A fitted model's guesses for known or invented materials (not simulated directly)

With ML-r2SCAN+rVV10, we obtain for monoclinic potassium scandium double tungstate (C2/c, monoclinic) a bulk elastic modulus of 102 GPa.

With ML-DFT-HSE06, we obtain for Li_Mg in tetragonal AgMg₂GaTe₄ (I4̄2m, tetragonal) (remark: further charges may be stable) a (0/1-) defect level above the top of the valence band of 0.17 eV.

With ML-r2SCAN+rVV10 with HSE06 band edges, we obtain for monoclinic tantalum triselenide (001)/cubic barium sulfide (100) (remark: this method failed a lab check) a barrier height ΦBn of 2.49 eV.

With ML-r2SCAN with HSE06 band edges, we obtain for the germanium(111)/zirconium trialuminide interface (remark: this method failed a lab check) a barrier height ΦBn of 0.51 eV.